CsSn4O3N2H4I (P-1)
functional: ML-r2SCAN
static dielectric constant ε_0: 11.6